Task: estimate the ML-DFT (r2SCAN) result for amorphous germanium-silicon-arsenic-selenium (12 at.% Ge, 12 at.% Si, 31 at.% As and 45 at.% Se) (remark: a learned potential made the glass).
Answer: static dielectric constant 9.9

Task: estimate the ML-DFT (r2SCAN) result for amorphous Zn-Ge-B-In-O (cation ratio Zn:Ge:B:In = 42:28:17:13) (remark: a learned potential made the glass).
Answer: static dielectric constant 10.4

Task: estimate the ML-DFT (r2SCAN) result for amorphous Pb19Si13.3Zr8.1O55.5N4.2 (remark: a learned potential made the glass).
Answer: static dielectric constant 16.0

Task: estimate the ML-DFT (r2SCAN) result for amorphous magnesium-germanium-silicon-arsenic (34 at.% Mg, 42 at.% Ge, 13 at.% Si and 11 at.% As) (remark: a learned potential made the glass).
Answer: static dielectric constant 17.5